| crystal | symmetry | system | theory | remark | ε(+1/0) − E_v [eV] |
|---|---|---|---|---|---|
| TeSe | P1 | Pt on Se's site | ML-DD-RSH-CAM | further charges may be stable | 0.18 |